# Properties predicted by machine learning for real and hypothetical materials

Within ML-DFT (r2SCAN), LaYCr15Rh3 (space group R-3) is found to have a longitudinal sound speed of 4.90 km/s. Within ML-DFT (r2SCAN), Ti4ZnCu (space group Cmmm, no. 65) is found to have a longitudinal sound speed of 5.90 km/s. Within ML-DFT (r2SCAN), Mn2TePd10Se (space group P2_1/c, no. 14) is found to have a longitudinal sound speed of 4.31 km/s. Within ML-DFT (r2SCAN), YRh2AgGe (space group I4mm, no. 107) is found to have a longitudinal sound speed of 4.65 km/s.